Estimated by a model fitted to DFT

Within ML-estimated r²SCAN+rVV10, P3̄1m Ta₂N (101̄0)/P4₂/n Nb₃Si (100) is found to have a separation work of 5.1 J m-2. Pm3̄n V₃Sn (100)/Pm3̄m LaMg (100) was studied in ML-estimated r²SCAN+rVV10, where its separation work equals 2.3 J m-2. Within ML-estimated r²SCAN+rVV10, P6̄2m CaAgAs (0001)/P3̄m1 CaZn₂P₂ (0001) is found to have a separation work of 0.8 J m-2. P6₃/mmc GaS (0001)/I4₁/a SrAu₂O₄ (100) was studied in ML-estimated r²SCAN+rVV10, where its separation work equals 0.4 J m-2. Within ML-estimated r²SCAN+rVV10, Fm-3m Rb2O(111) on R3m MoS2(0001) is found to have a separation work of 0.4 J m-2. Within ML-estimated r²SCAN+rVV10, I4₁md NbP (101)/Pm3̄m AuZn (100) is found to have a separation work of 2.6 J m-2. R3̄m PdCoO₂ (0001)/P6₂22 NbGe₂ (101̄0) was studied in ML-estimated r²SCAN+rVV10, where its separation work equals 4.3 J m-2. Within ML-estimated r²SCAN+rVV10, I4/m Hf₅Te₄ (110)/P2₁/c LaTaO₄ (100) (remark: this method failed a lab check: work of separation) is found to have a separation work of 0.9 J m-2. I4̄ Ni₃P (110)/Fd3̄m TiW (111) [bcc (111)] was studied in ML-estimated r²SCAN+rVV10, where its separation work equals 4.3 J m-2. I4/mmm La₂O₂Te (103)/I4/m Ga₂Te₅ (121) was studied in ML-estimated r²SCAN+rVV10, where its separation work equals 0.7 J m-2. Within ML-estimated r²SCAN+rVV10, Tl(0001) on MoC(10−10) (tungsten carbide structure) (remark: this method has passed no lab check, and failed one on pairs that react) is found to have an ideal work of separation (W_sep) of 1.6 J m-2. Within ML-estimated r²SCAN+rVV10, P4₂/nmc ZrO₂ (001)/P4/nmm ThOSe (001) is found to have a separation work of 0.3 J m-2.